Machine-learning estimates, not calculations

| Crystal | Method | Remark | Result |
|---|---|---|---|
| Li (110)/TiS2 (0001) interface | ML-predicted r2SCAN+rVV10 | this method failed a lab check: work of separation | interface separation energy 2.25 J m⁻² |
| Fd-3m MgCu2(111) on I-42d ZnSnAs2(110) | ML-predicted r2SCAN+rVV10 | this method failed a lab check: work of separation | interface separation energy 1.68 J m⁻² |
| CoGa (110)/PtSn (10-11) interface | ML-predicted r2SCAN+rVV10 | - | interface separation energy 2.4 J m⁻² |
| TeO2 (100)/InSbS3 (001) interface | ML-predicted r2SCAN+rVV10 | - | interface separation energy 0.19 J m⁻² |
| Nb (111)/Al (111) interface | ML-predicted r2SCAN+rVV10 | - | interface separation energy 3.5 J m⁻² |
| BaNbO3 (100)/cubic La (110) interface | ML-predicted r2SCAN+rVV10 | - | interface separation energy 2.52 J m⁻² |
| Ti2AlC (0001)/La2O2S (0001) interface | ML-predicted r2SCAN+rVV10 | this method failed a lab check: work of separation | interface separation energy 2 J m⁻² |
| film of Fe (110) on Ti-terminated CaTiO3 (010) | ML-predicted r2SCAN+rVV10 | this method failed a lab check: a work of adhesion's change between two substrates | work of interfacial separation per unit area 2.02 J m⁻² |